Approximate values from a learned model for real and hypothetical materials

ML-r²SCAN gives Li2SiS3 (space group P-3m1, No. 164) a static permittivity of 17.8.
ML-r²SCAN gives Ca2Zn3In (space group Cm, No. 8) a shear modulus of 30.9 GPa.
ML-r2SCAN and r2SCAN+rVV10 predicts that SrBiCuSe2O (space group Cmcm, No. 63) has an electronic permittivity of 9.7.
ML-r2SCAN+rVV10 predicts that Zn3ZrS5 (space group I4_1/a, No. 88) (temperature: 300) has a mean lattice thermal conductivity with one isotope of each element at 300 K by the Boltzmann equation in r2SCAN of 2.84 W/(m K).